{"formula": "LiCu2Bi9", "sg": "P3m1", "xc": "ML-HSE06 hybrid DFT", "estimated bandgap [eV]": 0.00}
{"formula": "SnGe2O6", "sg": "C2/c", "xc": "ML-HSE06 hybrid DFT", "estimated bandgap [eV]": 4.30}
{"formula": "ScLiRb2F6", "sg": "Cc", "xc": "ML-HSE06 hybrid DFT", "estimated bandgap [eV]": 9.33}
{"formula": "ErIF2", "sg": "C2/m", "xc": "ML-HSE06 hybrid DFT", "remark": "4f levels left out", "estimated bandgap [eV]": 4.41}
{"formula": "IrMn3Sc2", "sg": "C2/m", "xc": "ML-HSE06 hybrid DFT", "estimated bandgap [eV]": 0.00}
{"formula": "C12H12CuN12", "sg": "C2/c", "xc": "ML-HSE06 hybrid DFT", "estimated bandgap [eV]": 3.59}
{"formula": "In6CuSi3Ru6", "sg": "P4mm", "xc": "ML-HSE06 hybrid DFT", "estimated bandgap [eV]": 0.00}
{"formula": "HoBi3N20O56", "sg": "P-1", "xc": "ML-HSE06+D3", "remark": "4f levels left out", "estimated bandgap [eV]": 4.49}
{"formula": "ScLu7La24O48", "sg": "Ia-3", "xc": "ML-DD-RSH-CAM with spin-orbit coupling", "estimated bandgap [eV]": 5.90}
{"formula": "Cu7Ag16NaP8S32", "sg": "I-4", "xc": "ML-DD-r2SCANH with spin-orbit coupling", "estimated bandgap [eV]": 2.40}
{"formula": "Sc4RuGa8Ag7S12", "sg": "P1", "xc": "ML-HSE06 hybrid DFT", "estimated bandgap [eV]": 0.36}
{"formula": "ZnCa2GeO4", "sg": "I-42d", "xc": "ML-HSE06 hybrid DFT", "estimated bandgap [eV]": 2.94}